NbCrPtO$_{6}$ in P4$_{2}$nm; ML-r²SCAN+U; valence-band density-of-states effective mass: 9.2 m₀
V$_{2}$Ca$_{2}$SrO$_{8}$ in R$\bar{3}$m; ML-DFT-r2SCAN; valence-band density-of-states effective mass: 5.6 m₀
Sr3Ca2Cu2S6 in Pm; ML-DFT-r2SCAN; valence-band density-of-states effective mass: 1.67 m₀
Mg$_{2}$In$_{2}$CuTe$_{6}$Ir in Cc; ML-r²SCAN+rVV10; valence-band density-of-states effective mass: 1.75 m₀
Ta$_{2}$Mg$_{2}$O$_{5}$ in R$\bar{3}$m; ML-DFT-r2SCAN; valence-band density-of-states effective mass: 2.58 m₀
Rb$_{2}$PHCl$_{6}$ in Cm; ML-r²SCAN+rVV10; valence-band density-of-states effective mass: 4.3 m₀
HfMnCu$_{2}$S$_{4}$ in Pna2$_{1}$; ML-r²SCAN+rVV10; valence-band density-of-states effective mass: 3.62 m₀
C8H12Br2N6O4 in C2/c; ML-r²SCAN+rVV10; valence-band density-of-states effective mass: 7.0 m₀
Sn$_{4}$Rb$_{3}$CsI$_{12}$ in Im$\bar{3}$; ML-r²SCAN+rVV10; valence-band density-of-states effective mass: 0.257 m₀
VScO$_{2}$Br$_{2}$ in P2$_{1}$/m; ML-r²SCAN+U+rVV10; valence-band density-of-states effective mass: 6.8 m₀
MnLaCsSe$_{4}$ in P2$_{1}$; ML-r²SCAN+rVV10; valence-band density-of-states effective mass: 2.30 m₀
KNaFeTaO5 in P4/nmm; ML-DFT-r2SCAN; valence-band density-of-states effective mass: 4.3 m₀
Zn$_{3}$As$_{2}$O$_{8}$ in P2$_{1}$/c; ML-DFT-r2SCAN; valence-band density-of-states effective mass: 5.8 m₀
Cd2NiTiO4 in Pnma; ML-r²SCAN+U; valence-band density-of-states effective mass: 2.89 m₀
K2UCl2Br4 in C2/m; ML-r²SCAN+U; valence-band density-of-states effective mass: 8.6 m₀
Sr3ZnSiAs4 in Pnna; ML-DFT-r2SCAN; valence-band density-of-states effective mass: 0.91 m₀
InGaAl2N4 in Pmn21; ML-r²SCAN+rVV10; valence-band density-of-states effective mass: 2.51 m₀
Gd$_{16}$H$_{26}$Cl$_{4}$N$_{2}$O$_{8}$Pt in P$\bar{1}$; ML-r²SCAN+rVV10; valence-band density-of-states effective mass: 4.1 m₀
CuYCaO$_{3}$ in Cmcm; ML-DFT-r2SCAN; valence-band density-of-states effective mass: 10.0 m₀
CrFeSr$_{2}$O$_{5}$ in P$\bar{6}$m2; ML-r²SCAN+U; valence-band density-of-states effective mass: 7.7 m₀
MgICl in P2$_{1}$/m; ML-r²SCAN+rVV10; valence-band density-of-states effective mass: 2.81 m₀
In$_{3}$Sc$_{5}$Po$_{3}$Se$_{9}$ in P$\bar{6}$; ML-r²SCAN+rVV10; valence-band density-of-states effective mass: 1.11 m₀
Ga$_{2}$InAs$_{3}$ in I$\bar{4}$m2; ML-r²SCAN+rVV10; valence-band density-of-states effective mass: 1.04 m₀
Fe$_{3}$Na$_{3}$GeO$_{8}$ in R$\bar{3}$m; ML-r²SCAN+U; valence-band density-of-states effective mass: 5.2 m₀